Surrogate-model predictions

ThP (100) on a NiF2 (100) substrate by ML-predicted r²SCAN+rVV10 (remark: this method failed a lab check: work of separation) → work per unit area to separate the interface into two free surfaces 0.8 J m⁻²
TbZn (110) on a NbPd3 (101) substrate by ML-predicted r²SCAN+rVV10 → work per unit area to separate the interface into two free surfaces 3.47 J m⁻²